Estimates from a network trained on simulations for possibly hypothetical materials (not first-principles results).

ML-HSE06 predicts that a V_O center in distrontium silicate (P21/c, no. 14) (remark: further charges may be stable) has a transition level above valence band (0/-1) of 6.2 eV.